These calculated values have been blurred a little, so none is exact.

The entry for the aluminum-nitrogen pair (Al_{Y}–N_{O}) in cubic Y₂O₃ records the approximate HSE06 E_bind (neutral pair from neutral constituents, positive = bound) as 0.95 eV.
Method: approximate HSE06; property: E_bind (neutral pair from neutral constituents, positive = bound); structure: Si on In's site next to a vacancy of In in bixbyite In2O3 (Ia-3); value: about 1.84 eV.
Applied to the iron-hydrogen pair (Fe_{Ga}–Hᵢ) in monoclinic Ga₂O₃, approximate HSE06 gives the E_bind (neutral pair from neutral constituents, positive = bound) as 1.00 eV.
For reference, the approximate HSE06 E_bind (neutral pair from neutral constituents, positive = bound) for the chlorine-phosphorus pair (Cl_{C}–P_{C}) in 4H-SiC is -0.10 eV.
For the E_bind (neutral pair from neutral constituents, positive = bound) for the vacancy-vacancy pair (V_{Mo}–V_{Mo}) in 2H-MoS₂ (P6₃/mmc) (remark: v_Mo–v_Mo can rearrange into a lower defect), the approximate HSE06 value is 3.2 eV.
For the gallium-hafnium pair (Ga_{Zn}–Hf_{In}) in InGaZnO₄ (P2/m, an ordered alloy), the approximate HSE06 E_bind (neutral pair from neutral constituents, positive = bound) is about 0.20 eV.
Going by approximate HSE06, the E_bind (neutral pair from neutral constituents, positive = bound) for the magnesium-nitrogen pair (Mg_{B}–N_{B}) in h-BN (P6₃/mmc) should be 1.84 eV.
Turning to the scandium-nitrogen pair (Sc_{Al}–Nᵢ) in wurtzite AlN, the approximate HSE06 E_bind (neutral pair from neutral constituents, positive = bound) amounts to about 0.45 eV.
Turning to the carbon-nitrogen pair (C_{Si}–N_{C}) in 3C-SiC, the approximate HSE06 E_bind (neutral pair from neutral constituents, positive = bound) amounts to about 0.1 eV.
Based on approximate HSE06, the E_bind (neutral pair from neutral constituents, positive = bound) for Si on Al's site next to Zn on Al's site in wurtzite AlN (P63mc) is estimated at about 5.6 eV.
Question: For the selenium-selenium pair (Se_{As}–Se_{As}) in zinc-blende GaAs, what is the E_bind (neutral pair from neutral constituents, positive = bound) in approximate HSE06? Answer: -0.1 eV.
For Ca on La's site next to Ca on La's site in rhombohedral LaAlO3 (R-3c), the approximate HSE06 E_bind (neutral pair from neutral constituents, positive = bound) is 0.35 eV.
Next is the nitrogen-nitrogen pair (N_{O}–N_{O}) in beta-Ga₂O₃, where approximate HSE06 puts the E_bind (neutral pair from neutral constituents, positive = bound) at about 1.56 eV.
The approximate HSE06 number for the E_bind (neutral pair from neutral constituents, positive = bound) of N on O's site next to interstitial H in alpha-SnO (P4/nmm) is about 1.8 eV.
Property: E_bind (neutral pair from neutral constituents, positive = bound); system: the magnesium-nitrogen pair (Mg_{Ga}–N_{P}) in zinc-blende GaP; approximate HSE06 value: 0.54 eV.
